Estimated by a model fitted to DFT

Q: What does surrogate r2SCAN+rVV10 give for tetragonal K2PtCl4(100) covered by hexagonal Hf5Si3(0001) (remark: this method failed a lab check: work of separation)?
A: The work of separation is 0.9 J/m².

Q: What does surrogate r2SCAN+rVV10 give for orthorhombic RbO(011) covered by hexagonal BaAgSb(10-12)?
A: The work of separation is 0.3 J/m².

Q: What does surrogate r2SCAN+rVV10 give for P63/mmc Mg(10-11) on Cmcm VB(010)?
A: The work of separation is 3.2 J/m².

Q: What does surrogate r2SCAN+rVV10 give for Fm-3m NbC(100) on F-43m GaSb(100) (remark: this method failed a lab check: work of separation)?
A: The work of separation is 1.1 J/m².

Q: What does surrogate r2SCAN+rVV10 give for cubic YZn(111) covered by cubic Ni3Ge(111)?
A: The work of separation is 3.2 J/m².

Task: estimate the surrogate r2SCAN+rVV10 result for C15 ScNi2(111) covered by tetragonal V3B2(100).
Answer: work of separation 4.9 J/m²

Q: What does surrogate r2SCAN+rVV10 give for Ta(110) on LaAlO3(10−10) (rhombohedral perovskite structure) (remark: this method failed a lab check: a work of adhesion's change between two substrates)?
A: The work of separation is 1.9 J/m².

Q: What does surrogate r2SCAN+rVV10 give for Pm-3m NdZn(111) on Fd-3m Ge(111) (remark: this method failed a lab check: work of separation)?
A: The work of separation is 2.3 J/m².

Q: What does surrogate r2SCAN+rVV10 give for cubic HfO2(110) covered by orthorhombic FeAl6(100) (remark: this method failed a lab check: work of separation)?
A: The work of separation is 2 J/m².

Q: What does surrogate r2SCAN+rVV10 give for monoclinic BaBiO3(10-1) covered by hexagonal C(0001) (remark: this method failed a lab check: work of separation)?
A: The work of separation is 0.3 J/m².

Task: estimate the surrogate r2SCAN+rVV10 result for trigonal ZrSe2(0001) covered by orthorhombic Ba2ZnAs2(110).
Answer: work of separation 0.6 J/m²

Q: What does surrogate r2SCAN+rVV10 give for oP10-CrB4(101) covered by orthorhombic CuTe(001)?
A: The work of separation is 0.7 J/m².

Q: What does surrogate r2SCAN+rVV10 give for tetragonal Hf2Ge(101) covered by cubic CoSi2(111)?
A: The work of separation is 3.3 J/m².

Q: What does surrogate r2SCAN+rVV10 give for Fe(110) in contact with TaN-terminated tungsten carbide-structured TaN(10−11) (remark: this method has passed no lab check, and failed one on pairs that react)?
A: The work of separation is 4.2 J/m².

Q: What does surrogate r2SCAN+rVV10 give for trigonal HfSe2(0001) covered by rhombohedral NaInS2(10-11)?
A: The work of separation is 0.2 J/m².

Q: What does surrogate r2SCAN+rVV10 give for Mn5Si3-type Y5Si3(0001) covered by cubic YZn(111)?
A: The work of separation is 2.6 J/m².

Q: What does surrogate r2SCAN+rVV10 give for tetragonal Ir3Si(001) covered by CsCl-type TbZn(110)?
A: The work of separation is 4.5 J/m².

Task: estimate the surrogate r2SCAN+rVV10 result for orthorhombic BiF3(100) covered by zinc-blende ZnTe(111)B.
Answer: work of separation 0.8 J/m²

Q: What does surrogate r2SCAN+rVV10 give for cubic SrTiO3(100) covered by cubic LiZn(100) (remark: this method failed a lab check: work of separation)?
A: The work of separation is 1.6 J/m².

Q: What does surrogate r2SCAN+rVV10 give for Ruddlesden-Popper Ba2ZrS4(001) covered by monoclinic NbAs2(10-1) (remark: this method failed a lab check: work of separation)?
A: The work of separation is 0.6 J/m².

Q: What does surrogate r2SCAN+rVV10 give for orthorhombic IrSi(101) covered by hexagonal MgB2(10-10)?
A: The work of separation is 3.4 J/m².

Q: What does surrogate r2SCAN+rVV10 give for bcc Mo(100) covered by MAX-phase Ti2AlN(10-10)?
A: The work of separation is 2.6 J/m².

Q: What does surrogate r2SCAN+rVV10 give for P63/mcm Hf5Si3(10-10) on Pm-3m MgPd(110)?
A: The work of separation is 3.2 J/m².

Q: What does surrogate r2SCAN+rVV10 give for tetragonal Nb3Si2(100) covered by cubic BaMoO3(111)?
A: The work of separation is 3.3 J/m².

Task: estimate the surrogate r2SCAN+rVV10 result for hexagonal Ta3AlC2(0001) covered by L12 VRh3(100).
Answer: work of separation 6 J/m²

Task: estimate the surrogate r2SCAN+rVV10 result for hexagonal MgB2(10-11) covered by L10 MnPt(101).
Answer: work of separation 3.1 J/m²

Task: estimate the surrogate r2SCAN+rVV10 result for orthorhombic Si2N2O(110) covered by α-V2C(110) (remark: this method failed a lab check: work of separation).
Answer: work of separation 3.3 J/m²

Q: What does surrogate r2SCAN+rVV10 give for cubic YH2(110) covered by bcc Cs(110)?
A: The work of separation is 0.5 J/m².

Q: What does surrogate r2SCAN+rVV10 give for Pm-3m VIr3(110) on P42/mnm RuO2(110)?
A: The work of separation is 3.3 J/m².

Q: What does surrogate r2SCAN+rVV10 give for monoclinic TiS3(001) covered by cubic InP(110)?
A: The work of separation is 0.3 J/m².

Q: What does surrogate r2SCAN+rVV10 give for bcc Nb(111) covered by orthorhombic YGe3(010)?
A: The work of separation is 4.1 J/m².

Q: What does surrogate r2SCAN+rVV10 give for Pm-3m Po(100) on Pbcn W2C(111)?
A: The work of separation is 2.3 J/m².